Values estimated by a neural network for possibly hypothetical materials (not first-principles results).

[ML-r2SCAN+rVV10] K2GeSe3 in P2_1/c, monoclinic: estimated energy band gap = 2.13 eV
[ML-r2SCAN+rVV10] C8H2Ag5N5O9 in P-1, triclinic: estimated energy band gap = 1.82 eV
[ML-r²SCAN] CaHf2ScZn7Ag3 in R-3m, rhombohedral: estimated energy band gap = 0.00 eV
[ML-r²SCAN] Cr3ReSn4Ge4PdRh3 in R3m, rhombohedral: estimated energy band gap = 0.00 eV